Estimates, from a fitted model

# ML-estimated average volume per atom [Å³]; ML-estimated enthalpy of formation [eV/atom]; ML-estimated bulk modulus [gigapascals]; ML-estimated linear thermal expansivity [10⁻⁶ K⁻¹]
Ti3NiO | 12.96 -1.35 180 10.5
Cl5CrCu | 22.2 -1.11 19 20.8
MgSiS3 | 19.81 -1.21 53 11.5
CsNa2Ge17 | 23.3 -0.05 52 15.0
W16.2Se1.8O49 | 13.98 -2.09 110 5.8
Cu2PH7SrO9 (P21/c) | 9.35 -1.55 58 13.0
Sr2NiGe2O7 | 14.71 -2.40 90 10.9
Ba2CaNAs | 27.7 -1.05 43 13.5